Estimates, from a fitted model

For each compound: ML-estimated volume per atom [Å^3]; ML-estimated melting point [K]
Li₅As₂ 15.94 1313
Ta₂Co₇Se₃ 13.77 1400
Dy₃Co₁₁Mg₄ 15.33 1354
Sc₂₁Fe₈Al₇C₁₂ 14.96 1751
AgBi(PO₃)₂ 13.99 1017
CsSbBrF₃ 24.6 585
K₂RbCrF₆ 16.79 1241
K₃Nb₂SbSe₁₁ 28.4 923
NaGd(RuO₃)₂ 11.60 1596
AgP₂AuI₄O₁₇ 14.91 688
Be₂ZnSe₃ 18.79 1701
Li₂Si₃Te₇ 29.7 777
RbGaO₂ 16.41 1670
Cs₁₅In₂Cu₅H₆S₁₆ 28.7 856
RbFeBr₄ 33.9 631
niobium dinitride (NbN₂) 9.64 2021
AgSrAsO₄ 14.62 1330
RbGa₄Cu₂ [Pnma] 19.70 777
Ba₆Ta₂Bi₂Sb₂O₁₉ 15.41 1820
YbBiPd 23.7 1440
Tm₀.₉₈Lu₀.₀₂CoO₃ 10.09 2107
Cs₂TeS₃O₉ [P-3c1] 18.27 718
AgAs2F12 13.98 404
Pr₃Sn₂ [R-3] 31.4 1809